Surrogate-model predictions

When In on La's site next to interstitial Cu in hexagonal La2O3 (P-3m1) is calculated with ML-predicted HSE06, the binding energy for E_F pinned at the conduction band's bottom is -0.16 eV.
When the complex formed by the vanadium interstitial and substitutional arsenic in diamond cubic silicon (Fd-3m) is calculated with estimated HSE06, the binding energy E_b ((As_Si–vanadiumᵢ)⁺ from As_Si⁺ + vanadiumᵢ⁰, energy cost of separating the pair) is 0.16 eV.
When a nearest-neighbor pair of a Co_i interstitial and substitutional nitrogen on the oxygen sublattice in monoclinic ZrO2 is calculated with surrogate HSE06, the binding energy (positive if they attract) (between neutral defects) is 3.02 eV.
We ran ML-estimated HSE06 on an O_N substitution paired with interstitial beryllium in wurtzite GaN and found that its binding energy associated with O_N(+1) + Be_i(+2) → O_N–Be_i(+3) is -1.23 eV.
When Mg occupying one La site next to In substituting for La in rhombohedral LaAlO3 is calculated with surrogate HSE06, the association energy for In_La(0) + Mg_La(0) → In_La–Mg_La(0) is 0.16 eV.
We ran ML-predicted HSE06 on the Na_Ga-V_As pair in zinc-blende GaAs (F-43m) and found that its complex binding energy, Na_Ga(0) + v_As(+1) → Na_Ga–v_As(+1) is 2.19 eV.
We ran surrogate HSE06 on Sb on the Ge site next to a Cr_i interstitial in rutile GeO2 and found that its binding energy (positive if they attract) (Sb_Ge(+1) + Cr_i(+2) → Sb_Ge–Cr_i(+3)) is -0.77 eV.
We ran surrogate HSE06 on the nearest-neighbour pair of the Mn interstitial and the Si-on-Hf substitution in monoclinic HfO2 and found that its binding energy of the +4 complex is 1.81 eV.
When substitutional P on the W sublattice next to a H interstitial in 2H-WSe2 (P63/mmc) is calculated with ML-HSE06, the binding energy (attraction positive) for P_W(-1) + H_i(+1) → P_W–H_i(0) is 1.06 eV.
We ran estimated HSE06 on Sc on Hf's site next to W on Si's site in zircon-type HfSiO4 and found that its binding energy (positive if they attract) (Sc_Hf(-1) + W_Si(0) → Sc_Hf–W_Si(-1)) is 0.17 eV.
We ran ML-predicted HSE06 on a nearest-neighbor pair of W substituting for Hf and a C_Hf substitution in HfZrO4 (Pc) (an ordered alloy) and found that its pair binding energy (C_Hf(0) + W_Hf(+1) → C_Hf–W_Hf(+1)) is 0.77 eV.
We ran surrogate HSE06 on the V_Ga-O_i pair in zinc-blende GaSb (F-43m) and found that its neutral binding energy is 0.63 eV.
We ran ML-estimated HSE06 on the Fe-on-Ga substitution and Fe occupying one Ga site side by side in β-Ga2O3 and found that its binding energy (positive if they attract) (Fermi level at the conduction band's bottom) is -0.33 eV.
When the Au_C substitutional defect adjacent to Be occupying one C site in 4H-SiC (P63mc) is calculated with surrogate HSE06, the reaction energy gain for Au_C(+1) + Be_C(0) → Au_C–Be_C(+1) is 2.02 eV.
When the La_Zn substitutional defect and Re substituting for Ga on neighbouring sites in InGaZnO4 (P2/m) (an ordered alloy) is calculated with ML-HSE06, the binding energy associated with La_Zn(+1) + Re_Ga(+4) → La_Zn–Re_Ga(+5) is -1.12 eV.
When a complex of a W_Ca substitution and a Li atom at an interstitial site in CaF2 (Fm-3m) is calculated with ML-estimated HSE06, the pair binding energy (W_Ca(0) + Li_i(+1) → W_Ca–Li_i(+1)) is 0.39 eV.